Approximate values: calculated results with some random noise added.

The binding energy (positive if they attract) (C_O(+4) + Si_Hf(0) → C_O–Si_Hf(+4)) that approximate PBE0 assigns to a Si-on-Hf substitution paired with a C-on-O substitution ($\mathrm{Si_{Hf}}$–$\mathrm{C_{O}}$) in HZO (HfZrO$_4$) (Pc, no. 7, ordered alloy phase) (remark: the host may rearrange around C_O(+4)) is 2.94 eV.
With exchange and correlation described by approximate HSE06 + spin-orbit coupling, the electron barrier from the first layer into the second for the In$_{0.75}$Al$_{0.25}$As/In$_{0.5}$Ga$_{0.5}$As interface grown on In$_{0.75}$Al$_{0.25}$As(001) is -0.05 eV.
In the case of the Al-for-Ga or Al-for-In substitution at the heterointerface of In$_{0.5}$Ga$_{0.5}$As on (001)-oriented InP (1.43×10¹⁴ atoms/cm²), the partition energy (inside In0.5Ga0.5As less inside InP) from approximate DFT-HSE06 is about 0.13 eV.
The short answer is that the approximate DFT-HSE06 segregation energy (from the interior of GaAs) for an interstitial fluorine impurity at the film-substrate interface of GaAs on Ge(001) (1.55×10¹⁴ atoms/cm²) is -0.25 eV.
With the approximate DFT-r2SCAN functional, the solute-vacancy binding energy (positive if they attract) for migration of the $\mathrm{Al_{Mo}}$–$\mathrm{V_{Mo}}$ pair in molybdenum (Mo) (Im$\bar{3}$m, no. 229, bcc) works out to 0.05 eV.
